Task: estimate the ML-r²SCAN with HSE06 band edges result for Ca on Ba's site in BaSi7N10 (Pc) (in the growth that favours it most) (remark: further charges may be stable).
Answer: formation energy with Fermi level in mid gap 0.7 eV

Task: estimate the ML-r²SCAN with HSE06 band edges result for interstitial H in InGa2N3 (Cmc21) (in the growth that favours it most) (remark: further charges may be stable).
Answer: formation energy with Fermi level in mid gap 0.9 eV

Q: What does ML-r²SCAN+rVV10 with HSE06 band edges give for Cd(0001) on Sc2O3(110) (bixbyite structure)?
A: The electron barrier is 2.2 eV.

Q: What does ML-r²SCAN+rVV10 give for R-3m BaTiF6(01-12) on Fd-3m Si(110), fit 2 (remark: this method failed a lab check)?
A: The work of separation is 0.6 J/m².

Q: What does ML-RPBE give for an ordered Ba0.75Sr0.25Mg2(12-32) slab (R3m)?
A: The adsorption energy of N by RPBE is -1.0 eV.

Task: estimate the ML-r2SCAN result for AlP(110) covered by ScSb.
Answer: interface energy 0.6 J/m²

Task: estimate the ML-r2SCAN result for the Mg_Ir + Ir_Mg antisite pair in MgIr (Pm-3m) (charge: 0).
Answer: energy to exchange two nearby atoms 1.4 eV

Task: estimate the ML-r2SCAN result for a LiMn4S8(110) slab (F-43m).
Answer: surface energy 0.4 J/m²

Q: What does ML-r2SCAN give for Ga66Nb19Zr15 glass (remark: a learned potential made the glass)?
A: The density is 7.1 g/cm³.

Task: estimate the ML-r²SCAN+U result for Na2MgCrS4 (Pc).
Answer: predicted band gap 0.9 eV

Q: What does ML-r²SCAN+rVV10 give for Ca3SSe2 (P-3m1) (remark: without LO-TO splitting)?
A: The highest zone-center phonon frequency is 284 cm⁻¹.

Task: estimate the ML-r²SCAN+rVV10 result for bilayer Ta2CSe2 in the 1T phase (remark: this method failed a lab check).
Answer: work of separation 0.37 J/m²

Q: What does ML-HSE06 give for the (10-12) surface of BaZrV2O8 (P-3m1) (from the bulk band edges)?
A: The ionization potential is 8.5 eV.

Q: What does ML-DD-RSH-CAM give for a P-on-Si substitution (P_Si) in SiSe2 (silicon diselenide) (P21/c) (remark: further charges may be stable)?
A: The transition level above valence band (+1/0) is 2.2 eV.

Q: What does ML-r²SCANh give for BaBe15O16 (Pm)?
A: The predicted band gap is 7.0 eV.

Task: estimate the ML-r2SCAN result for an Ag2CuS2(001) slab (Immm).
Answer: work function 5.0 eV

Task: estimate the ML-r2SCAN result for Nb-doped Au at 400 K.
Answer: free energy of segregation to grain boundaries -0.2 eV

Q: What does ML-r²SCAN with hybrid band edges give for a-Nb0.6Hf0.4O1.67N0.42/Ga2AsP (remark: a learned potential made the glass; this method failed a lab check)?
A: The electron barrier is 0.1 eV.

Task: estimate the ML-r2SCAN result for C77Cr13B10 glass (remark: a learned potential made the glass; the modulus is about 15% above a fully relaxed glass's).
Answer: Young's modulus 200 GPa

Q: What does ML-r2SCAN give for Sr2DyOsO6 (C2/m)?
A: The hole mass is 2.8 m_e.

Q: What does ML-r²SCAN+rVV10 give for Zr2NiP2 (P63/mmc)?
A: The bulk modulus is 171 GPa.

Task: estimate the ML-r²SCAN+rVV10 with HSE06 band edges result for single-layer ZrNCl in contact with 1T-TaS2 (remark: this method failed a lab check).
Answer: electron barrier 0.7 eV

Q: What does an ML model of a dielectric-dependent hybrid with spin–orbit coupling give for the junction between SrxCa1−xSnO3 (x = 0.5) and YInO3, coherently strained to (001)-oriented Y0.5Bi0.5GaO3 (remark: this method failed a lab check)?
A: The electron barrier from the first layer into the second is 0.9 eV.

Q: What does ML-r2SCAN give for DyAgOS (P4/nmm)?
A: The mean lattice thermal conductivity with one isotope of each element at 300 K by the Boltzmann equation in r2SCAN is 2.0 W/(m K).